Predictions of a model fitted to DFT (not simulated directly):

Q: What does ML-r2SCAN and r2SCAN+rVV10 give for monoclinic ScSmCl₂O₂ (#5)?
A: The optical permittivity ε_opt is 3.81.

Q: What does ML-DFT-r2SCAN give for monoclinic Cr₆As₂TeS₃ (#12)?
A: The plasma frequency is 2.10 eV.

Task: estimate the ML-r2SCAN+rVV10 result for melt-quenched amorphous Hf₀.₉₁Ba₀.₀₉O₁.₉₁ (remark: a learned potential made the glass).
Answer: E_form -3.71 eV atom⁻¹

Q: What does an ML model of a dielectric-dependent hybrid+SOC give for β-In0.25Ga1.75O3/β-Al0.25In0.5Ga1.25O3 on β-Al0.5Ga1.5O3(001) (remark: this method failed a lab check)?
A: The conduction band lineup (β-Al₀.₂₅In₀.₅Ga₁.₂₅O₃ measured from β-In₀.₂₅Ga₁.₇₅O₃) is -0.05 eV.